Surrogate-model predictions for materials that may not exist.

tetragonal Zn2Rh3Ge (space group P4mm) was studied in ML-r²SCAN, where its plasma energy ħω_p equals 5.1 eV.
orthorhombic AuNiZn4Mg8 (space group Pmmm) was studied in ML-r²SCAN, where its plasma energy ħω_p equals 5.7 eV.
Within ML-r²SCAN, Rh2CuAl (space group P4/mmm) is found to have a plasma energy ħω_p of 5.7 eV.
Within ML-r²SCAN, hexagonal Ca9Si2Ge8 (space group P6_3/mcm) is found to have a plasma energy ħω_p of 1.9 eV.